Bi14O20(SO4) [Cm], point defect Zn_{Bi}
functional: an ML model of the study of a defect (r2SCAN, against HSE06's band edges)
remark: further charges may be stable
defect formation energy (DFE) with E_F at the center of the band gap, under defect-favoring growth conditions: 0.79 eV

InGaP (75% In)/GaSb heterostructure, (001) orientation, at the in-plane lattice constant of In0.6875Al0.3125P
functional: ML-HSE06+SOC
remark: this method failed a lab check
E_v(In0.75Ga0.25P) - E_v(GaSb): -1.40 eV